Estimates for ideal, clean interfaces

formula & method & remark & work of separation [J/m²] \\
\hline
orthorhombic magnesium germanium nitride (010) with an orthorhombic Pd$_2$B (110) overlayer & ML-r2SCAN+rVV10 & this method failed a lab check: work of separation & 1.44 \\
P4/mmm BaNb4O6(001) on Im-3m Nb(110) & ML-r2SCAN+rVV10 & - & 2.29 \\
hexagonal Pt$_2$B (10$\bar{1}$0) with an antifluorite dirhodium phosphide (100) overlayer & ML-r2SCAN+rVV10 & - & 4.29 \\
Pm-3m FeNi3(110) on R-3c NaNO3(10-11) & ML-r2SCAN+rVV10 & this method failed a lab check: work of separation & 0.89 \\
cubic LaMg (110) with an orthorhombic Nb$_5$B$_6$ (010) overlayer & ML-r2SCAN+rVV10 & - & 3.19 \\
Td-WTe$_2$ (001) with a rhombohedral HgIn (10$\bar{1}$4) overlayer & ML-r2SCAN+rVV10 & - & 0.57 \\
titanium disilicide (021) [Cmcm] with a cubic lanthanum dihydride (111) overlayer & ML-r2SCAN+rVV10 & - & 2.13 \\
gallium (010) bonded to niobium disilicide (0001) & ML-r2SCAN+rVV10 & this method has passed no lab check, and failed one on pairs that react & 2.4 \\